Rough figures, taken from calculations and perturbed at random.

Based on approximate DFT-r2SCAN, the migration barrier (along [0 0 1]) for Fe migration by the interstitial mechanism in ZrSiO4 (I41/amd, zircon-type, charge +3, unpaired electrons: 5) is estimated at about 0.18 eV.
For the migration barrier (along [1 0 0]) for Zn interstitial migration in HZO (HfZrO4) (Pc, monoclinic, ordered ferroelectric, q=0), the approximate DFT-HSE06 value is about 1.49 eV.
System: a F_C-Mg_Si pair in 4H-silicon carbide; functional: approximate DFT-r2SCAN; metastable transition level above valence band (+1/0): 2.4 eV.
We consider Fd-3m LaPt2(100) on P-4m2 AlInAs2(100) [zincblende (110)] (remark: this method failed a lab check: work of separation), for which the approximate r²SCAN+rVV10 work of separation is 1.66 J/m².
The predicted segregation energy from the bulk for Ga for Si in plane 2 (site 1, with 1 Ge and 3 Si as neighbours) at a contact of amorphous Ti0.62(Si,Ge)0.38 on Si0.5Ge0.5, sample 3, using approximate HSE06+SOC, is -0.6 eV.
The approximate DFT-r2SCAN number for the top of the highest hop in which the guest moves of In migration by the vacancy mechanism in Ga2O3 (C2/m, β-phase, on Ga's site, paired with a vacancy of Ga, charge -3) (remark: The r2SCAN search in the smaller supercell gave a path whose top lies 0.4 eV above this path's highest saddle in that same cell) is 1.48 eV.
